Estimates, from a fitted model

Columns: ML-estimated bulk modulus B [gigapascals]; ML-estimated ΔH_f [eV/at.]
YTiNbO6 | 150 -3.37
LiBa2InGe2 | 37 -0.60
K3NdP2O8 | 57 -2.93
K3Er2Mn2Cl13 | 20 -2.21
Cr4Ca2Mg3N3 | 100 -0.59
EuAl2F9 | 59 -3.97
SrCe2 | 17 0.01
Cs2Li4Fe2O5 | 51 -1.81
Mn0.17Cd0.83Se | 51 -0.72
CdGe2N2 | 90 -0.01
PbCrO2Cl | 62 -1.75
TlSeI | 18 -0.33
Mo3Rh [Pm-3n, cubic] | 280 -0.04
Sr2ReRhO6 | 180 -2.23
Sm2Ge2O7 (samarium pyrogermanate) | 140 -2.91
Sn2CrCdN3 | 80 -0.13
Mn1.03Al0.97 | 100 -0.28
Os0.1023Fe0.9207Sb | 100 -0.08
Ba3Co2S6 | 48 -1.56
Eu3VRu8 | 150 -0.10
Na3ErP2O8 | 70 -2.90
Y2O [Fd-3m, cubic] | 90 -2.14
Y0.03Er0.97 | 44 -0.09
ZrH2S [P63/mmc, hexagonal] | 100 -1.03